ML estimates for real and hypothetical materials (not first-principles results):

tetragonal Ti$_4$CoSiB$_2$(211) surface (space group I4/mcm) by ML-RPBE -> OH adsorption energy using the revised PBE functional of Hammer, Hansen and Nørskov -1.94 eV
rhombohedral BiGePdO$_6$ (space group R3) by ML-HSE06 -> estimated bandgap energy 0.21 eV
orthorhombic K$_2$O$_3$ (space group Fdd2) by ML-TASK -> estimated bandgap energy 1.06 eV
tetragonal Sc$_4$Re$_3$Zn(100) surface (space group I4/mmm) by ML-r2SCAN -> E$_{surf}$ 1.68 J/m²
Zr$_3$Ir/ZnO(000-1) stack by ML-r2SCAN with HSE06 band edges (remark: this method failed a lab check) -> Schottky barrier Φ$_n$ -0.05 eV
orthorhombic calcium metagermanate (space group Pnma), Li-for-Ca substitution (Li$_{\mathrm{Ca}}$) by ML-r2SCAN with HSE06 band edges (remark: further charges may be stable) -> E(-1/0) - E$_{VBM}$ 0.96 eV
YLuO3/SrZrO3 on PbSnO3(001) by an ML model of a dielectric-dependent hybrid + SOC (remark: this method failed a lab check) -> electron barrier from YLuO$_3$ into SrZrO$_3$ -1.35 eV
ZrCu$_5$/AlSb(110) stack by ML-r2SCAN -> interface energy E$_{int}$ 0.61 J/m²
YGa$_6$/6H-SiC(0001) stack by ML-r2SCAN with HSE06 band edges (remark: this method failed a lab check) -> Schottky barrier Φ$_n$ 0.91 eV
Pd3RuWO7 (space group Fmm2) by ML-r2SCAN -> plasma frequency 1.55 eV
monoclinic RbGa$_3$Te$_2$S$_2$ (space group C2) by ML-r2SCAN+rVV10 (remark: without LO-TO splitting) -> highest Γ-point phonon frequency 357 cm-1
Cs3Li2CdCl9 (space group P-3m1) by ML-HSE06 -> estimated bandgap energy 0.00 eV
orthorhombic TmZn$_2$ (space group Imma) by ML-r2SCAN -> shear elastic modulus 50 GPa
tetragonal nickel (space group I4$_1$/amd), copper dissolved at low concentration by ML-r2SCAN -> solution energy relative to the elemental solute 0.21 eV
SnSe monolayer contacted by ZrSiSe by ML-r2SCAN+rVV10 -> unrelaxed W$_{sep}$ 0.38 J/m²
orthorhombic silver metagermanate (space group P2$_1$2$_1$2$_1$) by ML-r2SCAN, averaged at 300 K, over all directions -> average effective mass of holes 2.07 m_0
CsCuMgF6 (space group Cm) by ML-r2SCAN+U and HSE06 -> high-frequency dielectric constant ε$_∞$ 2.50
Na$_2$O(111)–Co(0001) interface by ML-r2SCAN+rVV10 (remark: this method failed a lab check) -> ideal work of separation 0.60 J/m²
orthorhombic Mg$_4$Ru$_5$P$_2$ (space group Pbam) by ML-r2SCAN -> shear elastic modulus 78 GPa
Si$_{1-x}$Ge$_x$ (x = 0.1875)–Si$_{1-x}$Ge$_x$ (x = 0.59375) heterointerface, coherently strained to (110)-oriented Si$_{0.28125}$Ge$_{0.71875}$ by ML-HSE06 + SOC (remark: this method failed a lab check) -> electron barrier from Si$_{0.8125}$Ge$_{0.1875}$ into Si$_{0.40625}$Ge$_{0.59375}$ 0.27 eV
amorphous Si89Al11 oxynitride with 90% N by ML-r2SCAN+rVV10 (remark: a learned potential made the glass) -> per-atom formation energy -1.27 eV/atom
amorphous K$_{0.51}$Si$_{0.49}$O$_{0.78}$N$_{0.3}$ by ML-r2SCAN with HSE06's shift (remark: a learned potential made the glass; this method failed a lab check) -> estimated band gap energy by the Tauc method 4.34 eV
trigonal BaPt$_6$B$_4$(01-11) surface (space group P-3m1) by ML-r2SCAN -> work function 3.99 eV
triclinic Y$_3$NCl$_6$ (space group P-1) by ML-r2SCAN -> m$_h$* 6.4 m_0
BiOCl monolayer contacted by Ru(11-20) by ML-r2SCAN+rVV10 with HSE06 band edges (remark: this method failed a lab check) -> Schottky barrier Φ$_n$ -0.35 eV
orthorhombic B$_2$Pd (space group Pnma), Pd_B + B_Pd antisite pair, charge: 0 by ML-r2SCAN -> site-exchange energy for two neighboring atoms 2.16 eV
Ba$_x$Sr$_{1-x}$HfO$_3$ (x = 0.5)–KTa$_x$Nb$_{1-x}$O$_3$ (x = 0.5) heterointerface, coherently strained to (001)-oriented CaHfO$_3$ by an ML model of a dielectric-dependent hybrid + SOC (remark: this method failed a lab check) -> electron barrier from Ba$_{0.5}$Sr$_{0.5}$HfO$_3$ into KTa$_{0.5}$Nb$_{0.5}$O$_3$ -2.39 eV
amorphous B$_{35}$N$_{29}$H$_{22}$Zn$_{14}$ (mass density 1.729 g cm⁻³) by ML-r2SCAN (remark: a learned potential made the glass) -> ε$_s$ 6.16
tetragonal HfO$_2$(100)/cubic Ge(110), lattice match 3 by ML-r2SCAN+rVV10 with HSE06 band edges -> hole barrier from HfO$_2$ into Ge -4.36 eV
RuZn$_3$/β-Ga$_2$O$_3$(001) stack by ML-r2SCAN with HSE06 band edges (remark: this method failed a lab check) -> Schottky barrier Φ$_n$ 0.80 eV
Ni$_3$B/Si(100) stack, with Au segregation by ML-r2SCAN -> interface energy E$_{int}$ 0.28 J/m²
amorphous SnO$_2$-GeO$_2$-Al$_2$O$_3$-La$_2$O$_3$ (molar ratio 48.8:32.1:10.7:8.3) by ML-r2SCAN+rVV10 (remark: a learned potential made the glass) -> per-atom formation energy -2.23 eV/atom